Estimated by a model fitted to DFT

HfO2 (Pca21), interstitial Li next to interstitial O; estimated HSE06; defect-pair binding energy for Li_i(+1) + O_i(-2) → Li_i–O_i(-1) 0.77 eV
3C-SiC (F-43m), nearest-neighbour pair of the Sc-on-C substitution and an extra Cl atom between lattice sites; surrogate HSE06; binding energy of the +3 complex 0.48 eV
diamond cubic Si, single Pd atom replacing Si immediately neighbouring one Mn atom in an interstitial position; surrogate HSE06 (remark: shallow levels aren't counted); E_C − ε(+2/+1) 1.1 eV
monoclinic ZrO2, substitutional Sn on the Zr site as a nearest neighbour of a single F interstitial; estimated HSE06 (remark: shallow levels aren't counted); 0/-1 level relative to the VBM 1.27 eV
MgO (Fm-3m), Al on Mg's site next to C on O's site; surrogate HSE06; Fermi-level-dependent binding energy at mid-gap 0.87 eV
wurtzite ZnO, Cr_i-Li_i complex; estimated HSE06 (remark: shallow levels aren't counted); transition level above valence band (+2/+1) 1.8 eV
alpha-quartz SiO2 (P3221), lithium interstitial beside a potassium interstitial; estimated HSE06 (remark: shallow levels aren't counted); thermodynamic charge transition level (+2/0) from the valence band 5.03 eV
HfSiO4 (I41/amd), Lu_Hf substitutional defect as a nearest neighbour of a vacancy on the Si sublattice; surrogate HSE06; binding energy, neutral complex from neutral partners 0.96 eV
zinc-blende GaSb, W interstitial in charge state +1; ML-HSE06; activation energy for migration 1.15 eV
α-Al2O3, Ca in place of one Al atom paired with an extra, interstitial O atom; estimated HSE06; fixed-charge binding energy (q = +1) 1.24 eV
monoclinic Ga2O3, Cl_O substitution next to a lithium atom occupying a gallium site; ML-HSE06; energy released by the reaction Cl_O(+1) + Li_Ga(+1) → Cl_O–Li_Ga(+2) 0.79 eV
2H-WS2, first-neighbour pair formed by the S monovacancy and a single Y atom replacing W; estimated HSE06 (remark: shallow levels aren't counted); transition level above valence band (0/-1) 0.59 eV
Ni (Fm-3m), Pt_Ni-V_Ni pair, fcc; estimated r2SCAN; migration barrier 1.43 eV
zinc-blende CdTe, interstitial Ba atoms, q = +2; estimated HSE06; long-range migration barrier 1.09 eV
zinc-blende AlAs, Ta on Al's site next to Te on As's site; ML-estimated HSE06 (remark: shallow levels aren't counted); ε(+3/+2) referenced to the valence band edge 0.34 eV
wurtzite AlN, nearest-neighbor pair of a C atom at an interstitial site and Mg substituting for Al; ML-HSE06 (remark: shallow levels aren't counted); transition level below conduction band (+1/0) 3.37 eV
anatase TiO2, As_Ti-Cu_Ti pair; ML-HSE06 (remark: shallow levels aren't counted); location of ε(+1/0) above the valence band edge 0.93 eV
alpha-GaN, P_Ga-Be_i complex; ML-predicted HSE06; defect-pair binding energy for P_Ga(0) + Be_i(+2) → P_Ga–Be_i(+2) 1.14 eV
zinc-blende ZnTe, K_i defect and the Ta-on-Zn substitution side by side; surrogate HSE06; fixed-charge binding energy (q = +1) 0.19 eV
rutile SnO2, defect pair of arsenic replacing oxygen and an interstitial vanadium atom; ML-predicted HSE06; binding energy of the complex for (As_O–vanadium_i)^8+ formed from As_O^5+ + vanadium_i^3+ (positive = bound) -2.82 eV
cubic CaF2, nearest-neighbour configuration of Y substituting for Ca and substitutional Ge on the Ca site; estimated HSE06 (remark: shallow levels aren't counted); location of ε(-1/-3) above the valence band edge 8.96 eV
InGaZnO4 (P2/m), Ta occupying one Ga site immediately neighbouring a single Ag atom replacing In, an ordered alloy; surrogate HSE06 (remark: shallow levels aren't counted); +2/+1 ionization level above the VBM 0.19 eV
bixbyite In2O3, Be substituting for In paired with substitutional Ge on the In sublattice; ML-estimated HSE06 (remark: shallow levels aren't counted); transition level below conduction band (+1/0) 1.64 eV
β-Si3N4, complex of the P_Si substitutional defect and one Fe atom in place of a host Si atom at nearest-neighbour separation; surrogate HSE06 (remark: shallow levels aren't counted); position of the +1/0 level above the VBM 0.52 eV
HfZrO4 (Pc), nearest-neighbour pair of Sc on the Zr sublattice and substitutional Si on the Zr site, an ordered alloy; ML-HSE06; complex binding energy, Sc_Zr(-1) + Si_Zr(+1) → Sc_Zr–Si_Zr(0) 0.31 eV
cubic BN, C_N substitutional defect as a nearest neighbour of Sn at a site normally held by B; ML-HSE06 (remark: shallow levels aren't counted); thermodynamic charge transition level (+1/0) from the valence band 0.58 eV
wurtzite BeO (P63mc), Ti on the Be site beside Ti substituting for Be; ML-HSE06; fixed-charge binding energy for Ti_Be(0) + Ti_Be(+1) → Ti_Be–Ti_Be(+1) 0.97 eV
quartz-type GeO2, S-on-O substitution and Be at an interstitial site side by side; surrogate HSE06; energy released by the reaction S_O(0) + Be_i(+2) → S_O–Be_i(+2) 0.06 eV
zinc-blende GaAs, substitutional Sn on the Ga site next to a single As atom replacing Ga; estimated HSE06; binding energy (positive if they attract) (As_Ga(+2) + Sn_Ga(+1) → As_Ga–Sn_Ga(+3)) -0.58 eV
YOF (R-3m), Sr_int with charge +2, rhombohedral; surrogate r2SCAN; activation energy for migration 1.79 eV
NiSi2, Sr(Ni) diffusing via V(Ni), fluorite-type; ML-r2SCAN; energy barrier for diffusion (excluding formation) 3.05 eV
C (Fd-3m), 0 state of the Ag interstitial, diamond-cubic; ML-predicted r2SCAN; energy barrier for diffusion (excluding formation) 3.64 eV